formula, symmetry, method, dielectric loss factor ε″ at 633 nm wavelength
Y5ZrIn2AgIr5, P3, ML-DFT-r2SCAN, 18.0